Values estimated by a neural network for materials that may not exist (not simulated directly):

At the ML-r²SCAN+rVV10 level, La3LiGeSe7 [#2] shows a predicted hydrostatic deformation potential of the lowest direct gap (dE/d ln V) of 1.6 eV. According to ML-DFT (r2SCAN), SrLaZnNbO6 [#216] has a predicted hydrostatic deformation potential of the lowest direct gap (dE/d ln V) of 0.4 eV. At the ML-r²SCAN+U level, Nd3Ga4CoB2C3O18 [#1] (remark: 4f levels left out) shows a predicted hydrostatic deformation potential of the lowest direct gap (dE/d ln V) of -0.7 eV. According to ML-DFT (r2SCAN), Rb2HfOSe2 [#14] has a predicted hydrostatic deformation potential of the lowest direct gap (dE/d ln V) of -1.0 eV. According to ML-r²SCAN+U, GaNbWO6 [Cc] has a predicted hydrostatic deformation potential of the lowest direct gap (dE/d ln V) of 1.3 eV. At the ML-DFT (r2SCAN) level, Cr6AuF12 [#2] shows a predicted hydrostatic deformation potential of the lowest direct gap (dE/d ln V) of 0.7 eV. At the ML-r²SCAN+U level, LiMo2O2(PO4)(P2O7) [#4] shows a predicted hydrostatic deformation potential of the lowest direct gap (dE/d ln V) of -0.5 eV. At the ML-r²SCAN+U level, NiFe2SiO6 [P2/c] shows a predicted hydrostatic deformation potential of the lowest direct gap (dE/d ln V) of 0.7 eV. At the ML-r²SCAN+U level, Y2CdHfO6 [#14] shows a predicted hydrostatic deformation potential of the lowest direct gap (dE/d ln V) of -3.8 eV. At the ML-DFT (r2SCAN) level, V3GaB2O12 [Immm] shows a predicted hydrostatic deformation potential of the lowest direct gap (dE/d ln V) of -1.1 eV. According to ML-r²SCAN+rVV10, C11H16N2O5S [#2] has a predicted hydrostatic deformation potential of the lowest direct gap (dE/d ln V) of 0.9 eV. According to ML-r²SCAN+U+rVV10, Li2H14Mn2N2O10P2 [#2] has a predicted hydrostatic deformation potential of the lowest direct gap (dE/d ln V) of -1.5 eV. At the ML-DFT (r2SCAN) level, Ca3Ti5N2F20 [P-3] shows a predicted hydrostatic deformation potential of the lowest direct gap (dE/d ln V) of -0.6 eV. At the ML-DFT (r2SCAN) level, SrSn(PO4)2 [#15] shows a predicted hydrostatic deformation potential of the lowest direct gap (dE/d ln V) of -4.4 eV. At the ML-DFT (r2SCAN) level, CsMgNbO4 [#216] shows a predicted hydrostatic deformation potential of the lowest direct gap (dE/d ln V) of -3.4 eV. According to ML-r²SCAN+rVV10, SrHgBeS2 [Pcca] has a predicted hydrostatic deformation potential of the lowest direct gap (dE/d ln V) of 3.1 eV. According to ML-r²SCAN+rVV10, BaNaCrTe3 [P21/m] has a predicted hydrostatic deformation potential of the lowest direct gap (dE/d ln V) of -0.3 eV. According to ML-r²SCAN+rVV10, Sr5Mg5Sb3P3H2 [#193] has a predicted hydrostatic deformation potential of the lowest direct gap (dE/d ln V) of 0.9 eV. According to ML-r²SCAN+rVV10, Fr2Sr3Cu2Sb2S10 [C2/m] has a predicted hydrostatic deformation potential of the lowest direct gap (dE/d ln V) of 0.8 eV. At the ML-DFT (r2SCAN) level, Sr3TiO5 [#59] shows a predicted hydrostatic deformation potential of the lowest direct gap (dE/d ln V) of -0.6 eV. At the ML-DFT (r2SCAN) level, K3O(NO2) [#108] shows a predicted hydrostatic deformation potential of the lowest direct gap (dE/d ln V) of 1.1 eV. At the ML-r²SCAN+rVV10 level, Zn2GeTe2Se2 [P21/m] shows a predicted hydrostatic deformation potential of the lowest direct gap (dE/d ln V) of 1.1 eV. According to ML-DFT (r2SCAN), Ra5Nb2O9(O2) [#156] has a predicted hydrostatic deformation potential of the lowest direct gap (dE/d ln V) of -0.4 eV. According to ML-r²SCAN+U, HgZn2O3 [Cc] has a predicted hydrostatic deformation potential of the lowest direct gap (dE/d ln V) of -0.5 eV. According to ML-r²SCAN+U, Mn3Cr3Sn2O16 [#8] has a predicted hydrostatic deformation potential of the lowest direct gap (dE/d ln V) of 0.1 eV. At the ML-r²SCAN+rVV10 level, SnAgCrTe3 [P21/m] shows a predicted hydrostatic deformation potential of the lowest direct gap (dE/d ln V) of 0.7 eV. According to ML-DFT (r2SCAN), Cs2Rb2P2O7 [#12] has a predicted hydrostatic deformation potential of the lowest direct gap (dE/d ln V) of -5.0 eV. According to ML-DFT (r2SCAN), Sr6(BP4O16)(PO4) [#120] has a predicted hydrostatic deformation potential of the lowest direct gap (dE/d ln V) of -4.2 eV. At the ML-DFT (r2SCAN) level, Y2(SiN2)3 [#12] shows a predicted hydrostatic deformation potential of the lowest direct gap (dE/d ln V) of -0.5 eV. At the ML-DFT (r2SCAN) level, RuSeS [#198] shows a predicted hydrostatic deformation potential of the lowest direct gap (dE/d ln V) of 0.3 eV. At the ML-DFT (r2SCAN) level, Cs3VO3S [#11] shows a predicted hydrostatic deformation potential of the lowest direct gap (dE/d ln V) of -0.4 eV.